# Learned estimates of DFT results for materials that may not exist (not calculations)

Within ML-r2SCAN meta-GGA, Cs2ZnFe(CN)6 [C2/m, #12] is found to have an optical dielectric constant calculated with r2SCAN of 2.72.
Within ML-r2SCAN meta-GGA, a (401) slab of CaGd12GeS9N8 [C2/m, #12] is found to have a surface energy σ of 0.83 J/m2.
Hf3Sc15NbC2N8 [P3m1] was studied in ML-r2SCAN meta-GGA, where its estimated Eg equals 0.00 eV.
A (210) slab of intermetallic RhTi3In [Pm-3m, #221] was studied in ML-r2SCAN meta-GGA, where its surface energy σ equals 1.94 J/m2.
Within ML-r2SCAN meta-GGA, the (101) surface of SrZrRu3O8 [P-4] is found to have a work function φ of 4.23 eV.
Within ML-r2SCAN meta-GGA, Pr3BO6 [Cmc2_1, #36] is found to have an optical permittivity ε_opt of 3.92.
a-Co76Zr21Ta3 was studied in ML-r2SCAN meta-GGA (remark: a learned potential made the glass), where its ρ equals 8.63 g/cm^3.
Within ML-r2SCAN meta-GGA, Ca3Mg2Pd [C2/c] is found to have a plasma frequency ωp of 3.55 eV.
Within ML-r2SCAN+U, the (310) surface of MnVPO6 [Pbcn] (from the bulk band edges) is found to have an ionization potential of 7.10 eV.
C_N in calcium titanium nitride (Ca4TiN4) [P-1, #2] was studied in ML-r2SCAN with HSE06 band edges (remark: further charges may be stable), where its (+/0) thermodynamic transition level above the valence band edge equals 0.64 eV.
CuNbSe3 [P21/c] (at 300 K) was studied in ML-r2SCAN meta-GGA, where its isotopically pure lattice thermal conductivity equals 2.46 W/m·K.
Within ML-HSE06 hybrid DFT, Zn_i in MgZn3TeS3 [R3m, #160] (remark: further charges may be stable) is found to have a (+/0) thermodynamic transition level above the valence band edge of 1.42 eV.
Mg_Ga in gallium(III) arsenide [F-43m, #216] was studied in ML-DD-RSH-CAM (remark: further charges may be stable), where its (0/-) thermodynamic transition level above the valence band edge equals 0.01 eV.
Fm-3m HfN(100) on Pnnm OsP2(101) was studied in ML-r2SCAN+rVV10 with HSE06 band edges (remark: this method failed a lab check), where its n-type SBH equals 0.85 eV.
Sn(100)/1L BiOBr was studied in ML-r2SCAN+rVV10, where its unrelaxed work of separation W_sep equals 0.28 J/m2.
intermetallic Sr8YMg2 [C2/m, #12] was studied in ML-r2SCAN meta-GGA, where its estimated Eg equals 0.00 eV.
Within ML-r2SCAN meta-GGA, intermetallic Ta5Ti20Mn2In9 [P3m1, #156] is found to have an estimated Eg of 0.00 eV.
Within ML-r2SCAN+rVV10, melt-quenched amorphous Ga5Se95 (remark: a learned potential made the glass) is found to have a Young's modulus of 12.7 GPa.
Within an ML model of the study of a defect (r2SCAN, against HSE06's band edges), H_i in DyZnAsO [P6_3mc, #186] (remark: further charges may be stable) is found to have a ΔEf of the defect at midgap under optimal growth conditions for its formation of 0.95 eV.
Within ML-r2SCAN+rVV10, a (120) slab of Pd6TeSe [Amm2, #38] is found to have a surface energy σ of 1.04 J/m2.
BaSrCaTeO6 [F-43m, #216] was studied in ML-r2SCAN meta-GGA, where its formation energy from the elements equals -2.56 eV/atom.
Within ML-r2SCAN meta-GGA, Cs2Mg5Pa2Be7As12 [P2_1, #4] is found to have an optical dielectric constant calculated with r2SCAN of 9.4.
A (114) slab of manganese germanide (MnGe7) [I4/mmm, #139] was studied in ML-RPBE, where its Ead of N using RPBE equals 0.74 eV.
Within ML-r2SCAN+rVV10, a (110) slab of AgSi2P3 [Cmc2_1, #36] is found to have an ionization potential of 5.55 eV.